Estimated by a model fitted to DFT

| Crystal | Functional | Remark | Work of separation [J/m²] |
|---|---|---|---|
| PtSn2(111) (Fm-3m) on top of lanthanum oxide (01-11) (P-3m1) | surrogate r2SCAN+rVV10 | this method failed a lab check: work of separation | 0.7 |
| Sb2Te(0001) (P-3m1) on top of KDyS2(10-11) (R-3m) | surrogate r2SCAN+rVV10 | this method failed a lab check: work of separation | 0.3 |